Q: What does ML-r2SCAN meta-GGA give for H24C9N14O5 in Fdd2 (remark: without LO-TO splitting)?
A: The highest Γ-point phonon frequency is 3537 cm-1.

Q: What does ML-r2SCAN+U give for Fe3O10V2 in P2_1/c (remark: without LO-TO splitting)?
A: The highest Γ-point phonon frequency is 959 cm-1.

Task: estimate the ML-r2SCAN+U result for NiLaB3O7 in Cmme (remark: without LO-TO splitting).
Answer: highest Γ-point phonon frequency 1168 cm-1

Task: estimate the ML-r2SCAN meta-GGA result for Y16AgGa15O48 in P-1 (remark: without LO-TO splitting).
Answer: highest Γ-point phonon frequency 688 cm-1

Task: estimate the ML-r2SCAN meta-GGA result for CsClO3 in R3m (remark: without LO-TO splitting).
Answer: highest Γ-point phonon frequency 947 cm-1

Q: What does ML-r2SCAN meta-GGA give for the rubidium lithium gallium fluoride Rb2LiGaF6 in P-3m1 (remark: without LO-TO splitting)?
A: The highest Γ-point phonon frequency is 578 cm-1.

Q: What does ML-r2SCAN+rVV10 give for the magnesium tin selenide MgSnSe2 in R-3m (remark: without LO-TO splitting)?
A: The highest Γ-point phonon frequency is 228 cm-1.

Q: What does ML-r2SCAN+rVV10 give for Li2ZrCl6 in P42/mnm (remark: without LO-TO splitting)?
A: The highest Γ-point phonon frequency is 378 cm-1.